Machine-learning estimates, not calculations

1. Fm-3m YH2(111) on P21/c PrCuS2(001): ML-estimated r2SCAN+rVV10 (remark: this method failed a lab check: work of separation) W_sep 1.11 J/m²
2. film of trigonal SiO2(01-11) on cubic antiperovskite Ca3PN(110): ML-estimated r2SCAN+rVV10 W_sep 1.53 J/m²
3. film of cubic NaCl(100) on rhombohedral Al4C3(0001): ML-estimated r2SCAN+rVV10 W_sep 0.34 J/m²
4. film of full-Heusler Co2MnSn(110) on hexagonal TaB2(10-11): ML-estimated r2SCAN+rVV10 W_sep 3.53 J/m²
5. film of CrSi2-type NbGe2(10-11) on orthorhombic TlAgTe(100): ML-estimated r2SCAN+rVV10 (remark: this method failed a lab check: work of separation) W_sep 0.99 J/m²
6. film of tetragonal FePt(100) on orthorhombic perovskite NdGaO3(001): ML-estimated r2SCAN+rVV10 (remark: this method failed a lab check: work of separation) W_sep 2.01 J/m²
7. film of D0a Cu3Al(001) on tetragonal CuGaSe2(110): ML-estimated r2SCAN+rVV10 (remark: this method failed a lab check: work of separation) W_sep 1.14 J/m²
8. film of tetragonal BaCu2O2(100) on orthorhombic RbO(011): ML-estimated r2SCAN+rVV10 W_sep 0.45 J/m²
9. film of tetragonal CuBSe2(101) on monoclinic HfZrO4(102) [ferroelectric hafnia (210)]: ML-estimated r2SCAN+rVV10 W_sep 1.23 J/m²
10. film of NiAs-type RhTe(10-10) on tetragonal PbTiO3(100): ML-estimated r2SCAN+rVV10 (remark: this method failed a lab check: work of separation) W_sep 0.46 J/m²
11. P-6m2 WC(11-20) on I41/amd YSi2(103): ML-estimated r2SCAN+rVV10 W_sep 3.21 J/m²
12. Fdd2 Y3Ge5(010) on P4/mmm TiAl(001): ML-estimated r2SCAN+rVV10 W_sep 3.17 J/m²